Machine-learning estimates for real and hypothetical materials (not first-principles results).

Calculations on the (101) surface of Pd4Ga3Sb (Pm) with an ML model of the study of adsorption in HSE06+D4 (starting from r²SCAN+rVV10's structures) yield a HSE06+D4 adsorption energy of sulfur of -0.79 eV. With ML-RPBE, we obtain for the (0001) SrBa2Co6C6 surface (#164) a H adsorption energy (RPBE) of -0.54 eV.